Predictions of a model fitted to DFT for materials that may not exist (not calculations)

| Compound | Space group | System | Theory | Remark | Result |
|---|---|---|---|---|---|
| HfNbSb (hafnium niobium antimonide) | Pnma | (101) facet | ML-r²SCAN | - | surface energy σ 1.5 J/m² |
| W(110) coating on PtSi(111) | - | - | ML-r2SCAN+rVV10 | this method failed a lab check | work of separation (WoS) 4.1 J/m² |